Machine-learning estimates, not calculations

cubic diamond (C), monovacancy complexed with an interstitial vanadium atom / ML-predicted HSE / binding energy (positive if they attract) (v_C(0) + vanadium_i(+2) → v_C–vanadium_i(+2)): 5.7 eV
cuprite (Cu₂O), Cl–F defect pair (Cl_O–F_O) / ML-predicted HSE / binding energy (positive if they attract) (Fermi level at the conduction band's bottom): -0.18 eV
α-GaN, In–Sn defect pair (In_Ga–Sn_Ga) / ML-HSE / binding energy (positive if they attract) (between neutral defects): -0.02 eV
B3 AlAs, N–Co defect pair (N_As–Coᵢ) / ML-estimated HSE / binding energy (positive if they attract) (N_As(0) + Co_i(+1) → N_As–Co_i(+1)): 0.12 eV
ordered Hf₀.₅Zr₀.₅O₂ (space group Pc, monoclinic), Li–O defect pair (Liᵢ–Oᵢ), an ordered alloy / estimated HSE / binding energy (positive if they attract) (between neutral defects): 2.86 eV
β-Ga2O3 (space group C2/m), Sc on Ga's site next to interstitial Cr / surrogate HSE / binding energy (positive if they attract) (Sc_Ga(0) + Cr_i(+1) → Sc_Ga–Cr_i(+1)): 0.11 eV
monoclinic HfO₂ (space group P2₁/c, monoclinic), Ta–Ti defect pair (Ta_Hf–Ti_Hf) / surrogate HSE / binding energy (positive if they attract) (Ta_Hf(-1) + Ti_Hf(-1) → Ta_Hf–Ti_Hf(-2)): 0.01 eV
wurtzite ZnO (space group P63mc), vacancy of O next to interstitial Ni / surrogate HSE / binding energy (positive if they attract) (v_O(+2) + Ni_i(+2) → v_O–Ni_i(+4)): -1.7 eV
theta-Al2O3 (space group C2/m), Ga on O's site next to La on Al's site / ML-estimated HSE / binding energy (positive if they attract) (Ga_O(0) + La_Al(0) → Ga_O–La_Al(0)): 0.83 eV
diamond cubic Si (space group Fd-3m), Cl on Si's site next to interstitial Be / estimated HSE / binding energy (positive if they attract) (between neutral defects): 1.55 eV
wurtzite AlN, Hf–W defect pair (Hf_Al–W_Al) / ML-estimated HSE / binding energy (positive if they attract) (between neutral defects): 1.3 eV
cubic BAs (space group F-43m), As on B's site next to S on As's site / ML-predicted HSE / binding energy (positive if they attract) (As_B(0) + S_As(+1) → As_B–S_As(+1)): 1.23 eV
beta-Si₃N₄, Ge–Sc defect pair (Ge_Si–Sc_Si) / ML-estimated HSE / binding energy (positive if they attract) (Fermi level at mid-gap): -0.06 eV
Si2N2O (space group Cmc21), Y on Si's site next to interstitial H / ML-HSE / binding energy (positive if they attract) (Y_Si(0) + H_i(+1) → Y_Si–H_i(+1)): 1.08 eV
α-quartz SiO2 (space group P3221), B on Si's site next to a vacancy of Si / ML-HSE / binding energy (positive if they attract) (Fermi level at mid-gap): 0.84 eV
CuAu-I ordered InGaAs2 (space group P-4m2), Zr on In's site next to interstitial Cr, an ordered alloy / estimated HSE / binding energy (positive if they attract) (between neutral defects): -0.03 eV